formula  space group  system  functional  defect formation energy [eV]
Cu2CdSnS4  Pmn21  neutral Sn vacancy, Sn-rich  ML-r²SCAN  3.47
ZnHf2C  P6_3/mmc, hexagonal  Va_C[0], at the C-rich extreme  ML-r²SCAN  3.24
Bi6NpTe10  C2/m, monoclinic  Va_Te[0], at the Te-rich extreme  ML-r²SCAN+rVV10  1.71
HgMg4S5  R3m  neutral Hg vacancy, Hg-rich  ML-r²SCAN+rVV10  2.28
Ni4Ag2Br6O23  P-31m  neutral Br vacancy, Br-rich  ML-r²SCAN+U  2.28
ZrHf6Sr2N8  P6_3/mcm, hexagonal  Va_N[0], at the N-rich extreme  ML-r²SCAN  3.83
CoLaO3  Pnma, orthorhombic  Va_O[0], at the O-rich extreme  ML-r²SCAN  3.04
Sb2O5  Pmmn, orthorhombic  Va_Sb[0], at the Sb-rich extreme  ML-r²SCAN+U  9.98